Estimates for ideal, clean interfaces

| compound | theory | remark | work of separation [J/m²] |
|---|---|---|---|
| Pd3Sn (110) on ilmenite-type CaSnO3 (01-12) | surrogate r2SCAN+rVV10 | this method failed a lab check: work of separation | 1.35 |
| Bi2Al4O9 (010) on orthorhombic CaSnO3 (001) | surrogate r2SCAN+rVV10 | - | 0.61 |
| I4/mcm Mo5Si3(101) on Pnma Sr2Sn(100) | surrogate r2SCAN+rVV10 | this method failed a lab check: work of separation | 1.9 |
| PtSn (10-10) on CdTe (110) | surrogate r2SCAN+rVV10 | this method failed a lab check: work of separation | 0.74 |
| Pd2Si (11-21) on Rh (111) | surrogate r2SCAN+rVV10 | - | 4.16 |
| body-centered cubic W (111) on AgCuS (001) | surrogate r2SCAN+rVV10 | this method failed a lab check: work of separation | 3.44 |
| NiAl (110)/BaO (110) interface | surrogate r2SCAN+rVV10 | this method failed a lab check: a work of adhesion's change between two substrates | 1.32 |
| Zn (10-10) on AgInTe2 (110) | surrogate r2SCAN+rVV10 | this method failed a lab check: work of separation | 0.64 |